Estimates, from a fitted model

Columns: ML-estimated bandgap [eV]; ML-estimated thermal conductivity [W/(m K)]; ML-estimated volume per atom [Å³]; ML-estimated melting point [kelvins]; ML-estimated bulk modulus [GPa]
Al0.25Cd0.9Sb0.1Te0.75: 1.4 1.0 31 1100 40.3
LiAl3O5 (Pna21): 7.8 6.8 10.2 1900 122
Pt0.85Ge0.15O2: 1.6 20 10.9 1500 236
CaCl0.4Br1.6: 6.7 1.7 32 1000 20.0
Ag2CdSnTe4: 0.70 1.0 33 920 38.5
CdSiSb2: 1.0 4.7 29 820 56
ZrSi2Sn2Se10: 1.4 1.0 27 1000 25.2
Cd3SnSb2Se8: 1.3 0.49 27 940 35.0
Cs3AlSb2: 1.3 0.64 44 910 13.5
CdAg2GeSe4: 1.4 0.55 26 1100 49.5
BaNaBS3: 3.5 1.2 24 1100 30.4
KCo2BiBr2O3: 2.7 1.7 21 1100 30.1
In1.72As0.26S1.5Se1.5: 1.9 0.8 26 1100 32.3
P1.6As0.4O5 (P212121): 5.5 4.5 12.2 880 59
Cs0.99Rb0.01Zn4In5Te12: 1.6 1.0 33 1100 25.2
AsCsO2: 4.0 1.3 22 840 20.1